Neural-network predictions for materials that may not exist (not first-principles results).

Q: What does ML-PBEsol+U give for Ni2YbSbO6 (space group R3)?
A: The electronic permittivity is 4.97.

Task: estimate the ML-r²SCAN, quasi-harmonic to first order result for Ti6Nb4Ge2W3O35 (space group P2/c).
Answer: mean linear thermal expansion at 300 K by r2SCAN 4.0 10⁻⁶/K

Task: estimate the ML-r²SCAN+rVV10 result for Na$_{5}$AgO$_{2}$Te (space group P4/mmm).
Answer: mean electron effective mass 0.73 m_e

Q: What does ML-DFT-r2SCAN give for intermetallic VPd$_{5}$Pt$_{5}$ (space group P1)?
A: The estimated band gap is 0.00 eV.

Task: estimate the ML-r²SCAN+rVV10 result for Ba2Ca2ReNbO (space group I4mm) (remark: without LO-TO splitting).
Answer: highest zone-center phonon frequency 416 cm-1

Task: estimate the ML-DFT-r2SCAN result for amorphous Al$_{2}$O$_{3}$ with a largely disordered RuY overlayer (remark: a learned potential made the glass).
Answer: unrelaxed work of separation 4.02 J/m²

Q: What does ML-r²SCAN+rVV10, with PBEsol+U's ε∞ give for the sodium lead uranium sulfide Na$_{2}$PbUS$_{4}$ (space group P1)?
A: The static dielectric constant is 22.1.

Task: estimate the ML-r²SCAN+rVV10 result for rhombohedral Ga$_{2}$O$_{3}$(01$\bar{1}$2) covered by TlAgTe(001) (remark: this method failed a lab check).
Answer: work of separation 0.67 J/m²

Q: What does ML-r²SCAN+rVV10 give for the CaMgP$_{2}$S$_{6}$ homobilayer (remark: this method failed a lab check)?
A: The work of separation is 0.209 J/m².

Task: estimate the ML-DFT-HSE06 result for the point defect V$_{\mathrm{O}}$ in ruthenium sodium oxide RuNa$_{4}$O$_{4}$ (space group Ibam) (remark: further charges may be stable).
Answer: transition level above valence band (0/-1) 2.08 eV

Task: estimate the ML-HSEsol result for Li$_{2}$Ti$_{3}$Ga$_{2}$AuIn$_{3}$ (space group I$\bar{4}$m2).
Answer: electronic permittivity 22.3

Task: estimate the ML-r²SCAN+rVV10 result for CaPbHgO$_{2}$I$_{2}$ (space group Cm).
Answer: mean electron effective mass 0.72 m_e

Q: What does ML-PBEsol+U give for SrPtAs$_{2}$O$_{5}$ (space group Cm)?
A: The electronic permittivity is 4.33.

Task: estimate the ML-DFT-r2SCAN result for C$_{88}$Si$_{7}$B$_{5}$ glass (remark: a learned potential made the glass).
Answer: formation energy 0.29 eV/atom

Task: estimate the ML-r²SCAN+rVV10 with HSE06 band edges result for monolayer WSi2N4 on TaSe2 (remark: this method failed a lab check).
Answer: electron barrier 2.33 eV

Task: estimate the ML-DFT-r2SCAN result for the manganese copper germanide Mn$_{2}$Cu$_{3}$Ge (space group P6$_{3}$/mmc).
Answer: plasma frequency 3.12 eV